Surrogate-model predictions

- o-HfO2 in Pca21, orthorhombic, complex formed by a Ca-on-Hf substitution and an interstitial Be atom: ML-DFT-HSE06 pairing energy (> 0 is attractive) for Fermi energy at mid-gap 1.18 eV
- α-GaN, complex formed by a W-on-Ga substitution and the Ga self-interstitial: ML-estimated DFT-HSE06 pairing energy (> 0 is attractive) for W_Ga^{+} + Ga_i^{+} → (W_Ga–Ga_i)^{2+} 1 eV